## cubic HgMg₃Se₄ (space group P4̄3m)
ML-DFT-r2SCAN results
hole mass: 1.20 m_e

## monoclinic BaPRuO₆ (space group C2)
ML-r2SCAN+U results
hole mass: 7.0 m_e

## triclinic S₁₇H₁₃ClFAsO₃ (space group P1̄)
ML-r2SCAN+rVV10 results
hole mass: 10.0 m_e

## triclinic Zn₃Fe₄B₄Pd₃O₁₉ (space group P1̄)
ML-r2SCAN+U results
hole mass: 8.5 m_e

## trigonal CsScP₂S₆ (space group P312)
ML-r2SCAN+rVV10 results
hole mass: 3.2 m_e

## triclinic LaVSe₄ (space group P1̄)
ML-r2SCAN+rVV10 results
hole mass: 1.41 m_e

## RbTl(AsH4)2 (space group P-1)
ML-DFT-r2SCAN results
hole mass: 1.10 m_e

## orthorhombic Gd₂NbO₅ (space group Pnma)
ML-DFT-r2SCAN results
hole mass: 4.3 m_e

## monoclinic Na₁₆MgCd₃P₈ (space group Cm)
ML-r2SCAN+rVV10 results
hole mass: 1.30 m_e

## monoclinic Cs₄HBr₂F (space group P2/m)
ML-r2SCAN+rVV10 results
hole mass: 10.0 m_e

## monoclinic K₃CaHAs₂O₈ (space group C2/m)
ML-DFT-r2SCAN results
hole mass: 6.9 m_e

## monoclinic Bi₄MgTe₇ (space group C2/m)
ML-DFT-r2SCAN results
hole mass: 0.42 m_e

## triclinic Rb₃NaLi₆Cu₂Cl₃₂ (space group P1)
ML-DFT-r2SCAN results
hole mass: 8.5 m_e

## monoclinic RbLiMgO₂ (space group C2/m)
ML-DFT-r2SCAN results
hole mass: 5.5 m_e

## triclinic KNaTaSnO₅ (space group P1)
ML-DFT-r2SCAN results
hole mass: 1.91 m_e

## monoclinic Ba₂Sb₂O₅ (space group P2₁/c)
ML-DFT-r2SCAN results
hole mass: 1.55 m_e

## triclinic C₁₉H₃₀Cl₂N₅Rh (space group P1)
ML-r2SCAN+rVV10 results
hole mass: 23.1 m_e

## cubic thorium nitride iodide (space group F4̄3m)
ML-DFT-r2SCAN results
hole mass: 1.14 m_e

## monoclinic Zr₃TiO₈ (space group Pc)
an ML model of a calculation of effective masses (r2SCAN on HSE06's structure, without spin-orbit coupling) results
mean hole mass: 3.16 mₑ

## monoclinic FrCsNa₄TaBr₁₁ (space group C2/c)
ML-r2SCAN+rVV10 results
hole mass: 5.4 m_e

## rhombohedral Hf₇ZrO₁₆ (space group R3̄)
ML-DFT-r2SCAN results
hole mass: 2.37 m_e

## monoclinic CaCu₂O₄ (space group P2₁/c)
ML-r2SCAN+U results
hole mass: 6.3 m_e

## orthorhombic La₄Mg₃O₉ (space group Pnma)
ML-DFT-r2SCAN results
hole mass: 2.69 m_e

## rhombohedral Sr₃InCrO₆ (space group R3̄c)
ML-r2SCAN+U results
hole mass: 9.9 m_e

## monoclinic K₄PbO₄ (space group P2₁/c)
ML-r2SCAN+rVV10 results
hole mass: 17.4 m_e

## tetragonal Li₂GaBS₄ (space group I4̄)
ML-r2SCAN+rVV10 results
hole mass: 0.86 m_e

## orthorhombic CA2 (space group Pmn2₁)
ML-DFT-r2SCAN results
hole mass: 6.1 m_e

## monoclinic Zn₃CdSe₄ (space group P2/c)
ML-DFT-r2SCAN results
hole mass: 0.72 m_e

## monoclinic K₃Y₂BO₆ (space group C2/m)
ML-DFT-r2SCAN results
hole mass: 3.3 m_e

## orthorhombic Ga₃Si₅ON₉ (space group Pbcm)
ML-DFT-r2SCAN results
hole mass: 1.96 m_e

## rhombohedral ZnGa₄As₄S (space group R3m)
ML-DFT-r2SCAN results
hole mass: 0.40 m_e

## orthorhombic basic lanthanum carbonate (space group P2₁2₁2₁)
ML-DFT-r2SCAN results
hole mass: 3.9 m_e